Within ML-r2SCAN+U+rVV10, Mg$_2$O(ONa)$_2$ (#166) is found to have a heat of formation of -2.3 eV per atom.

Within ML-r2SCAN+rVV10, an ordered Zn$_{0.2}$Mg$_{0.8}$(112) slab (#139) is found to have an E$_{surf}$ of 0.8 J/m².